A fitted model's guesses (not simulated directly)

Within ML-r2SCAN+rVV10, a single Ga ↔ Al site swap in cubic Al3GaAs4 (#215) (charge: 0) is found to have an energy to exchange two nearby atoms of -0.06 eV. P and Zn on each other's sites in Zn3(PO4)2 (P21/c) (charge: 0) was studied in ML-r2SCAN+rVV10, where its energy to exchange two nearby atoms equals 4.28 eV. A single Ag ↔ Zn site swap in tetragonal AgZn2AlTe4 (#121) (charge: 0) was studied in ML-r2SCAN+rVV10, where its energy to exchange two nearby atoms equals 0.25 eV. Within ML-r2SCAN meta-GGA, Cu and Ge on each other's sites in CaCu2Ge2 (I4/mmm) (charge: 0) is found to have an energy to exchange two nearby atoms of 1.13 eV. Pt and Ag on each other's sites in AgPtIO6 (P-31c) (charge: 0) was studied in ML-r2SCAN meta-GGA, where its energy to exchange two nearby atoms equals 3.10 eV. A single Ge ↔ Ru site swap in tetragonal GeRu2O6 (#87) (charge: 0) was studied in ML-r2SCAN meta-GGA, where its energy to exchange two nearby atoms equals 0.79 eV. Within ML-r2SCAN meta-GGA, a single Ca ↔ Cr site swap in triclinic Ca2CrN3 (#2) (charge: 0) is found to have an energy to exchange two nearby atoms of 6.22 eV. A single N ↔ Mg site swap in orthorhombic CaMgPO3N (#62) (charge: 0) was studied in ML-r2SCAN meta-GGA, where its energy to exchange two nearby atoms equals 7.50 eV. Within ML-r2SCAN meta-GGA, a single Ru ↔ P site swap in rhombohedral CeRuPH (#160) (charge: 0) is found to have an energy to exchange two nearby atoms of 2.94 eV. Mo and Te on each other's sites in TaMoTe4 (Pm) (charge: 0) was studied in ML-r2SCAN meta-GGA, where its energy to exchange two nearby atoms equals 4.71 eV. Within ML-r2SCAN meta-GGA, a single K ↔ Ti site swap in trigonal potassium tetratitanate (K2Ti4O9) (#165) (charge: 0) is found to have an energy to exchange two nearby atoms of 3.65 eV. Within ML-r2SCAN meta-GGA, a single Si ↔ Hf site swap in orthorhombic SrHfSi2O7 (#63) (charge: 0) is found to have an energy to exchange two nearby atoms of 3.88 eV. A single Te ↔ Pd site swap in rhombohedral Pd2TeSe2 (#166) (charge: 0) was studied in ML-r2SCAN meta-GGA, where its energy to exchange two nearby atoms equals 1.72 eV. Within ML-r2SCAN meta-GGA, a single Sr ↔ In site swap in orthorhombic SrIn (#63) (charge: 0) is found to have an energy to exchange two nearby atoms of 2.05 eV. Within ML-r2SCAN meta-GGA, Ga and Al on each other's sites in AlRhGa5 (P4/mmm) (charge: 0) is found to have an energy to exchange two nearby atoms of 0.09 eV. A single Sc ↔ Sn site swap in trigonal ScRu3Sn2 (#164) (charge: 0) was studied in ML-r2SCAN meta-GGA, where its energy to exchange two nearby atoms equals 0.81 eV.